# Learned estimates of DFT results for possibly hypothetical materials

Formula & Method & Equilibrium interfacial distance d0 [Å] \\
\hline
YF3(001) (β-YF3 structure) covered by Bi(0001) & ML-r2SCAN+rVV10 & 2.53 \\
B-terminated ReB2(0001) (rhenium diboride structure) covered by Cu(111) & ML-r2SCAN+rVV10 & 1.78 \\
RuSi(110) (caesium chloride structure) covered by Cu(111) & ML-r2SCAN+rVV10 & 2.11 \\
CdF2(111) (fluorite structure) covered by Cd(0001) & ML-r2SCAN+rVV10 & 2.54 \\
Mo2N(001) (anti-anatase structure) covered by Ir(001) & ML-r2SCAN+rVV10 & 2.15 \\
W(110) on BP(110) (zinc blende structure) & ML-r2SCAN+rVV10 & 1.94 \\
TiAl-terminated Ti3AlN(111) (antiperovskite structure) covered by Sr(111) & ML-r2SCAN+rVV10 & 2.79 \\
PtSi(111) (MnP structure) covered by Ag(001) & ML-r2SCAN+rVV10 & 1.80 \\
Al2SiO5(101) (andalusite structure) covered by Pb(111) & ML-r2SCAN+rVV10 & 2.42 \\
CuPd(110) on Li3PO4(110) (lithiophosphate structure) & ML-r2SCAN+rVV10 & 2.23 \\
CaTiO3(001) (orthorhombic perovskite structure) covered by Tl(0001) & ML-r2SCAN+rVV10 & 2.55 \\
Ba(110) on In2O3(0001) (corundum structure) & ML-r2SCAN+rVV10 & 1.62 \\
Al3Sc(111) on WB(112) (α-MoB structure) & ML-r2SCAN+rVV10 & 1.81 \\
Mo5Si3(101) (W5Si3 structure) covered by CoAl(110) & ML-r2SCAN+rVV10 & 1.83 \\
OsB2(110) (ruthenium diboride structure) covered by CuZn(110) & ML-r2SCAN+rVV10 & 1.78 \\
ZnO(11−20) (wurtzite structure) covered by NiAl(110) & ML-r2SCAN+rVV10 & 1.89 \\
ScPO4(100) (zircon structure) covered by Cd(0001) & ML-r2SCAN+rVV10 & 2.58 \\
LaPO4(010) (monazite structure) covered by Ni(001) & ML-r2SCAN+rVV10 & 1.77 \\
Ta2B(101) (CuAl2 structure) covered by Sn(100) & ML-r2SCAN+rVV10 & 1.89 \\
V2C(110) (ζ-Fe2N structure) covered by Tl(0001) & ML-r2SCAN+rVV10 & 1.88 \\
LaScO3(001) (orthorhombic perovskite structure) covered by Sb(0001) & ML-r2SCAN+rVV10 & 2.67 \\
In2O3(01−12) (corundum structure) covered by Sn(100) & ML-r2SCAN+rVV10 & 2.18 \\
Cd(0001) on Y2SiO5(−111) (X2 oxyorthosilicate structure) & ML-r2SCAN+rVV10 & 2.41 \\
Ni2Si(101) (Co2Si structure) covered by Pt(001) & ML-r2SCAN+rVV10 & 1.52 \\
CoSi(001) (FeSi structure) covered by Rh(001) & ML-r2SCAN+rVV10 & 1.68 \\
ZnWO4(010) (wolframite structure) covered by K(110) & ML-r2SCAN+rVV10 & 1.85 \\
NiGe(210) (MnP structure) covered by Y(0001) & ML-r2SCAN+rVV10 & 1.67 \\
La2SiO5(−101) (X1 oxyorthosilicate structure) covered by Bi(0001) & ML-r2SCAN+rVV10 & 2.45 \\
Nb(110) on WO2(100) (tugarinovite structure) & ML-r2SCAN+rVV10 & 1.58 \\
ScB2(10−11) (aluminium diboride structure) covered by Cd(0001) & ML-r2SCAN+rVV10 & 2.41 \\
Al-terminated V2AlC(0001) (211 MAX structure) covered by Ga(010) & ML-r2SCAN+rVV10 & 2.26 \\
LaB6(111) (calcium hexaboride structure) covered by K(110) & ML-r2SCAN+rVV10 & 2.59 \\